Q: What does ML-r2SCAN give for Cu5Er8Zn4O21 (I4/m)?
A: The m_e* is 4.8 m0.

Task: estimate the ML-r2SCAN result for BaPbGa4O8 (Imm2).
Answer: m_e* 1.25 m0

Q: What does ML-r2SCAN+U give for ordered Ba0.5Sr3.5MnF10 (P2_1)?
A: The m_e* is 0.61 m0.

Task: estimate the ML-r2SCAN result for LiNa2NpO5 (Immm).
Answer: m_e* 14.4 m0